A fitted model's guesses for possibly hypothetical materials (not first-principles results)

amorphous SiO$_2$-B$_2$O$_3$-La$_2$O$_3$ (13.3 mol% B$_2$O$_3$ and 13.3 mol% La$_2$O$_3$, balance SiO$_2$) by ML-r²SCAN (remark: a learned potential made the glass) -> ε(0) 7.46
InGaO (P6$_3$/mmc, No. 194), In–Ga exchange defect, charge: 0 by ML-r²SCAN -> E$_f$ (close antisite pair) 0.36 eV
CdSb$_2$O$_6$ (P4$_2$/mnm, No. 136) by ML-r²SCAN -> G 78 GPa
Pb$_2$S$_3$ (Pnma, No. 62), neutral S-site vacancy, S-rich growth conditions by ML-r2SCAN+rVV10 -> E$_f$ 0.64 eV
(110)-oriented HgAs$_2$Te$_4$ surface (C2/c, No. 15) by ML-r2SCAN+rVV10 -> specific surface energy 0.27 J/m²
Mg$_3$MnTe$_4$ (P2/c, No. 13) by ML-r²SCAN -> effective hole mass 0.61 m_e
CaLa7V7O28(SO4) (I222), (100) surface by ML-r²SCAN -> specific surface energy 0.65 J/m²
Zn on GaN(0001) by ML-r²SCAN -> interfacial energy per unit area (γ$_{int}$) 1.11 J/m²